Estimates, from a fitted model

Correction: the ML-estimated bulk modulus of Br5Re is 10.8 gigapascals.

Correction: the ML-estimated band gap of AsP2.85V0.15O9 is 3.44 eV.